Values estimated by a neural network for materials that may not exist (not calculations)

- P4/mmm FePt (001) on top of Fd-3m C (110), fit 3: ML-r2SCAN+rVV10 with HSE06 band edges (remark: this method failed a lab check) electron barrier 4.3 eV
- amorphous Fe42Al37P21 oxynitride with 45% N: ML-r2SCAN with HSE06's shift (remark: a learned potential made the glass; this method failed a lab check) estimated Tauc gap 3.7 eV